formula	symmetry	case	theory	specific surface energy [J/m²]
cubic C1 Ga2 Mn6 N1	Fm-3m	(211) facet	ML-r²SCAN	1.63